Mg3WN4 [P21/m] | ML-r²SCAN | estimated electronic band gap 3.29 eV
InP2Pd9 [Pmma] | ML-r²SCAN | shear elastic modulus 47.9 GPa
Cu3Ni2Au3 [P4/mmm], (1 1 2)-oriented surface | ML-r²SCAN | surface energy per unit area 1.39 J/m²
cubic BaZrO3(100) on a fcc Pd(100) substrate, fit 3 | ML-r2SCAN+rVV10 (remark: this method failed a lab check) | separation work 1.75 J/m²
bcc Ta(110) on a tetragonal Ti5Te4(110) substrate | ML-r2SCAN+rVV10 (remark: this method failed a lab check) | separation work 2.16 J/m²
HfCo2Ni [Cm] | ML-PBEsol | bulk modulus B_0 209 GPa
Al4InNi19Pd2Au4 [P4/mmm] | ML-r²SCAN | bulk modulus B_0 186 GPa
melt-quenched amorphous Si17.7Sc11.2Y11.2O41.3N18.5 | ML-r²SCAN (remark: a learned potential made the glass) | estimated E_g including tail states 3.31 eV